Machine-learning estimates, not calculations

{"formula": "I41/amd YSi2(001) on Pm-3m LiTl(100)", "xc": "surrogate r2SCAN+rVV10", "separation work [J/m²]": 1.47}
{"formula": "Ta2B (001) covered by Y2C (10-14)", "xc": "surrogate r2SCAN+rVV10", "separation work [J/m²]": 2.71}
{"formula": "B-terminated CuAl2-type Mo2B (001) with a La (111) overlayer", "xc": "surrogate r2SCAN+rVV10", "remark": "this method has passed no lab check, and failed one on pairs that react", "ideal work of separation (W_sep) [J/m²]": 3.07}
{"formula": "monoclinic MoO2 (010) covered by Ru2B3 (10-12)", "xc": "surrogate r2SCAN+rVV10", "separation work [J/m²]": 2.35}
{"formula": "R-3m AgScO2(01-12) on P213 RuSi(110)", "xc": "surrogate r2SCAN+rVV10", "separation work [J/m²]": 1.56}
{"formula": "Sb2TeSe2 (0001) covered by VIr3 (111)", "xc": "surrogate r2SCAN+rVV10", "remark": "this method failed a lab check: work of separation", "separation work [J/m²]": 1.5}
{"formula": "F-43m ZnSe(110) on F-43m CuBr(110)", "xc": "surrogate r2SCAN+rVV10", "separation work [J/m²]": 0.74}
{"formula": "TlCl (100) covered by YbIn (110)", "xc": "surrogate r2SCAN+rVV10", "remark": "this method failed a lab check: work of separation", "separation work [J/m²]": 0.77}